Crystal  Theory  Remark  Predicted optical band gap (Tauc) [eV]
amorphous Sb35Al22Te32Se11  ML-r2SCAN with HSE06's shift  a learned potential made the glass; this method failed a lab check  0.8
glassy As₃₁Sb₂₄Se₄₅ (at.%)  ML-r2SCAN with HSE06's shift  a learned potential made the glass; this method failed a lab check  1.1
glassy Ga₂₁Ge₂₉Te₅₀ (at.%)  ML-r2SCAN with HSE06's shift  a learned potential made the glass; this method failed a lab check  0.6
amorphous 55.5SiO2-16.8B2O3-12.3K2O-15.5HfO2 (mol%)  ML-r2SCAN with HSE06's shift  a learned potential made the glass; this method failed a lab check  6.5